## hexagonal Nb3Te4(10-10) on orthorhombic CaZrO3(100)
ML-r²SCAN+rVV10 results
remark: this method failed a lab check
work of separation: 1.13 J/m²

## trigonal Dy2As2SeS in P-3m1
ML-r²SCAN results
remark: without LO-TO splitting
top optical phonon: 260 cm⁻¹

## Ba3Zr3Ga2Bi5 in C2
ML-r²SCAN+rVV10 results
shear modulus: 24.3 GPa

## monoclinic Sb2S3 (antimony sulfide) in P21/c, Sb on the S site
ML-r²SCAN+rVV10 with HSE06 band edges results
remark: further charges may be stable
transition level above valence band (+1/0): 0.92 eV